Approximate values from a learned model for known or invented materials (not calculations):

With ML-r2SCAN meta-GGA, we obtain for largely disordered Ca₃Ni on an a-Al₂O₃ substrate (remark: a learned potential made the glass) an unrelaxed work of separation of 3.15 J m⁻². Calculations on CrAu on an a-SiO₂ substrate with ML-r2SCAN meta-GGA (remark: a learned potential made the glass) yield an unrelaxed work of separation of 0.30 J m⁻².